Estimates, from a fitted model

Columns: ML-estimated Debye temperature [K]; ML-estimated total thermal conductivity [W/mK]
CsP1.71Se0.29 is 156, 0.79
W0.92Ir0.08B4.2 is 750, 44
Hf2ScP3 is 396, 19
Na2SbF7 is 273, 1.9
Os0.37Ru0.63 is 512, 100
Ba2ScVO6 is 498, 3.8
YPt2Pb is 202, 18
Ta0.3168Ti0.0132Si0.45Al0.22 is 472, 15